{"formula": "HfSiTe (2L)", "xc": "ML-r2SCAN+rVV10", "remark": "this method failed a lab check", "separation work [J m-2]": 0.44}
{"formula": "ReSeS (2L)", "xc": "ML-r2SCAN+rVV10", "remark": "this method failed a lab check", "separation work [J m-2]": 0.33}
{"formula": "Ta2AgSe4 (2L)", "xc": "ML-r2SCAN+rVV10", "remark": "this method failed a lab check", "separation work [J m-2]": 0.40}
{"formula": "LuOBr (2L)", "xc": "ML-r2SCAN+rVV10", "remark": "this method failed a lab check", "separation work [J m-2]": 0.27}
{"formula": "TaS2Cl2 (2L)", "xc": "ML-r2SCAN+rVV10", "remark": "this method failed a lab check", "separation work [J m-2]": 0.23}
{"formula": "bilayer TaCl2S2", "xc": "ML-r2SCAN+rVV10", "remark": "this method failed a lab check", "separation work [J m-2]": 0.23}
{"formula": "RuOI2 (2L)", "xc": "ML-r2SCAN+rVV10", "remark": "this method failed a lab check", "separation work [J m-2]": 0.29}
{"formula": "BiTe2 (2L)", "xc": "ML-r2SCAN+rVV10", "remark": "this method failed a lab check", "separation work [J m-2]": 0.35}
{"formula": "CaTe2 (2L)", "xc": "ML-r2SCAN+rVV10", "remark": "this method failed a lab check", "separation work [J m-2]": 0.32}
{"formula": "CrSbS3 (2L)", "xc": "ML-r2SCAN+rVV10", "remark": "this method failed a lab check", "separation work [J m-2]": 0.33}
{"formula": "bilayer ScIn2S4", "xc": "ML-r2SCAN+rVV10", "remark": "this method failed a lab check", "separation work [J m-2]": 0.28}
{"formula": "CrBr3 (2L)", "xc": "ML-r2SCAN+rVV10", "remark": "this method failed a lab check", "separation work [J m-2]": 0.20}
{"formula": "LaSnTe (2L)", "xc": "ML-r2SCAN+rVV10", "remark": "this method failed a lab check", "separation work [J m-2]": 0.35}
{"formula": "CaI2 (2L)", "xc": "ML-r2SCAN+rVV10", "remark": "this method failed a lab check", "separation work [J m-2]": 0.16}
{"formula": "Ta2S6I (2L)", "xc": "ML-r2SCAN+rVV10", "remark": "this method failed a lab check", "separation work [J m-2]": 0.28}
{"formula": "PdTeI (2L)", "xc": "ML-r2SCAN+rVV10", "remark": "this method failed a lab check", "separation work [J m-2]": 0.36}
{"formula": "bilayer SbBiO3", "xc": "ML-r2SCAN+rVV10", "remark": "this method failed a lab check", "separation work [J m-2]": 0.40}
{"formula": "bilayer Zr5P2S4", "xc": "ML-r2SCAN+rVV10", "remark": "this method failed a lab check", "separation work [J m-2]": 0.37}
{"formula": "MoCoSeO6 (2L)", "xc": "ML-r2SCAN+rVV10", "remark": "this method failed a lab check", "separation work [J m-2]": 0.49}
{"formula": "bilayer CrOBr", "xc": "ML-r2SCAN+rVV10", "remark": "this method failed a lab check", "separation work [J m-2]": 0.25}
{"formula": "InSiSe3 (2L)", "xc": "ML-r2SCAN+rVV10", "remark": "this method failed a lab check", "separation work [J m-2]": 0.25}
{"formula": "bilayer NbOS2", "xc": "ML-r2SCAN+rVV10", "remark": "this method failed a lab check", "separation work [J m-2]": 0.31}
{"formula": "NiOI2 (2L)", "xc": "ML-r2SCAN+rVV10", "remark": "this method failed a lab check", "separation work [J m-2]": 0.27}
{"formula": "bilayer MnAs2Se4", "xc": "ML-r2SCAN+rVV10", "remark": "this method failed a lab check", "separation work [J m-2]": 0.31}